These calculated values have been blurred a little, so none is exact

approximate HSE gives a pair made of a Ti substitutional on Hf and a Zr substitutional on Hf (Ti$_{\mathrm{Hf}}$–Zr$_{\mathrm{Hf}}$) in HfO$_{2}$ (hafnium oxide) (space group Pca2$_{1}$, #29) a (+/0) defect level above the top of the valence band of 0.75 eV.
approximate HSE gives interstitial Ni in diamond cubic Si (space group Fd-3m) (remark: at or just beyond a band edge in HSE06) a (+/0) defect level above the top of the valence band of -0.27 eV.
approximate HSE predicts that a pair made of an Al substitutional on Ti and a Mg substitutional on Ti (Al$_{\mathrm{Ti}}$–Mg$_{\mathrm{Ti}}$) in anatase titanium dioxide (space group I4$_{1}$/amd, #141) (remark: the host may rearrange around Al_Ti–Mg_Ti(+1); a lower state of Al_Ti–Mg_Ti(+1) may be missing; the host may rearrange around Al_Ti–Mg_Ti(0)) has a donor ionization energy (+/0) of 2.88 eV.
approximate HSE predicts that Cl on S's site next to Cl on S's site in 2H-MoS2 (space group P63/mmc) (remark: Cl_S–Cl_S(+2) has its parts in two layers) has a pairing energy for Cl$_{\mathrm{S}}^{+}$ + Cl$_{\mathrm{S}}^{+}$ ⇌ (Cl$_{\mathrm{S}}$-Cl$_{\mathrm{S}}$)$^{2+}$ (positive if bound) of 0.06 eV.
approximate HSE predicts that N on C's site next to interstitial F in 4H-SiC (space group P63mc) has a pairing energy for Fermi level at the conduction band minimum (positive if bound) of 1.35 eV.
approximate HSE gives a pair made of substitutional Be and substitutional Be (Be$_{\mathrm{C}}$–Be$_{\mathrm{C}}$) in C (carbon) (space group Fd-3m, #227) a pairing energy for Be$_{\mathrm{C}}^{0}$ + Be$_{\mathrm{C}}^{+}$ ⇌ (Be$_{\mathrm{C}}$-Be$_{\mathrm{C}}$)$^{+}$ (positive if bound) of 3.47 eV.
approximate HSE gives a pair made of a Li substitutional on Zn and a Mg substitutional on Zn (Li$_{\mathrm{Zn}}$–Mg$_{\mathrm{Zn}}$) in InGaZnO$_{4}$ (IGZO) (space group P2/m, #10) (ordered alloy structure) a pairing energy for Li$_{\mathrm{Zn}}^{-}$ + Mg$_{\mathrm{Zn}}^{0}$ ⇌ (Li$_{\mathrm{Zn}}$-Mg$_{\mathrm{Zn}}$)$^{-}$ (positive if bound) of -0.08 eV.
approximate HSE gives a pair made of a C substitutional on Ga and a N vacancy defect (C$_{\mathrm{Ga}}$–Vac$_{\mathrm{N}}$) in hexagonal gallium nitride (remark: C_Ga–v_N can rearrange into a lower defect) a (4+/2+) defect level above the top of the valence band of 0.45 eV.
approximate HSE predicts that a pair made of an In substitutional on Zn and a N substitutional on Se (In$_{\mathrm{Zn}}$–N$_{\mathrm{Se}}$) in zinc-blende ZnSe has a pairing energy for Fermi level in the middle of the gap (positive if bound) of 0.74 eV.
approximate HSE predicts that Ta on Hf's site next to a vacancy of Hf in HfZrO4 (space group Pc) (an ordered alloy) (remark: the host may rearrange around Ta_Hf–v_Hf(+1); the host may rearrange around Ta_Hf–v_Hf(0)) has a (+/0) defect level above the top of the valence band of 1.83 eV.
approximate r²SCAN gives Ti hopping between interstitial positions in bixbyite yttrium oxide (space group Ia-3, #206) (q=+2, unpaired electrons: 2) an E$_{mig}$ for 3D diffusion of 1.84 eV.
approximate HSE predicts that a pair made of a C substitutional on Al and a Si substitutional on Al (C$_{\mathrm{Al}}$–Si$_{\mathrm{Al}}$) in corundum (alumina) has a (+/0) defect level above the top of the valence band of 4.67 eV.
approximate HSE predicts that a pair made of a Ge substitutional on Al and a Si substitutional on Al (Ge$_{\mathrm{Al}}$–Si$_{\mathrm{Al}}$) in wurtzite aluminum nitride (space group P6$_{3}$mc, #186) has a (2+/0) defect level below the bottom of the conduction band of 1.82 eV.
approximate r²SCAN gives Li hopping between interstitial positions in rutile tin dioxide (space group P4$_{2}$/mnm, #136) (q=+1) a migration energy barrier along the [0 0 1] direction of 0.11 eV.
approximate HSE gives a pair made of a B substitutional on Si and a P substitutional on Si (B$_{\mathrm{Si}}$–P$_{\mathrm{Si}}$) in α-quartz silica a pairing energy for B$_{\mathrm{Si}}^{0}$ + P$_{\mathrm{Si}}^{+}$ ⇌ (B$_{\mathrm{Si}}$-P$_{\mathrm{Si}}$)$^{+}$ (positive if bound) of 0.01 eV.
approximate r²SCAN predicts that Si migration by the vacancy mechanism in ZrO2 (space group P21/c) (monoclinic, on Zr's site, paired with a vacancy of Zr, charge -4) has a migration barrier within the (0 1 -1) plane of 4.59 eV.
approximate HSE predicts that Zn on In's site in bixbyite In2O3 (space group Ia-3) (remark: the host may rearrange around Zn_In(+1)) has a (+/0) defect level above the top of the valence band of 0.79 eV.
approximate HSE gives a pair made of a Ge substitutional on Si and a P substitutional on Si (Ge$_{\mathrm{Si}}$–P$_{\mathrm{Si}}$) in β-silicon nitride (remark: Ge_Si–P_Si(-3) has rearranged away from the named sites; some electrons of Ge_Si–P_Si(-3) may be the host's own) a pairing energy for Ge$_{\mathrm{Si}}^{2-}$ + P$_{\mathrm{Si}}^{-}$ ⇌ (Ge$_{\mathrm{Si}}$-P$_{\mathrm{Si}}$)$^{3-}$ (positive if bound) of -0.07 eV.
approximate HSE predicts that a pair made of a Si substitutional on B and a N vacancy defect (Si$_{\mathrm{B}}$–Vac$_{\mathrm{N}}$) in BN (boron nitride) (space group F-43m, #216) (remark: v_N can rearrange into a lower defect) has a pairing energy for Fermi level at the valence band maximum (positive if bound) of -0.56 eV.